| Compound | Space group | System | Functional | Remark | Result |
|---|---|---|---|---|---|
| AgAlSnTe4 | I-4 | paired Sn-on-Ag and Ag-on-Sn antisites, charge: 0 | ML-r2SCAN+rVV10 | - | energy to exchange two nearby atoms 1.3 eV |
| Zr2Nb3N5 | C2/m | (30-1) face | ML-r2SCAN | - | surface energy 1.5 J/m² |
| Hf impurity in Cu at T = 500 K | - | - | ML-r2SCAN | - | free energy of segregation to grain boundaries -0.9 eV |
| Li2MgSi | P-43m | - | ML-r2SCAN, quasi-harmonic to first order | - | mean linear thermal expansion at 300 K by r2SCAN 26 10⁻⁶/K |
| La8In3CoPt3 | C2/m | - | ML-r2SCAN | - | plasma frequency 2.2 eV |
| a-GeSiTeS (atomic ratio Ge:Si:Te:S = 5:5:53:37) | - | - | ML-r2SCAN with HSE06's shift | a learned potential made the glass; this method failed a lab check | estimated Tauc gap 0.7 eV |
| Pd3InAs3 | Pca2_1 | - | ML-r2SCAN+rVV10 | - | shear modulus 32 GPa |
| amorphous Hf60Al40 oxynitride with 27% N | - | - | ML-r2SCAN | a learned potential made the glass | static dielectric constant 17 |